ML-HSE06 hybrid DFT gives Rb2LiSrO3 (P-1) a predicted band gap of 2.74 eV. ML-HSE06 hybrid DFT predicts that Y8GeSn3Se4 (R-3m) has a predicted band gap of 0.00 eV. ML-HSE06 hybrid DFT predicts that Zr2TaTi6N7 (P-6c2, #188) has a predicted band gap of 0.00 eV. ML-HSE06 hybrid DFT gives Ca2FeF6 (P21/c, #14) a predicted band gap of 4.26 eV. ML-HSE06 hybrid DFT gives MgV2Ir3Ru3 (Cc) a predicted band gap of 0.00 eV. ML-HSE06 hybrid DFT gives Hf2ZrNi2Rh2P4 (Pm) a predicted band gap of 0.00 eV. ML-HSE06 hybrid DFT predicts that UCoAs2 (P4/nmm, #129) has a predicted band gap of 0.00 eV. ML-PBE0 predicts that Ba5(BO3)3I (C2221, #20) has a predicted band gap of 5.94 eV.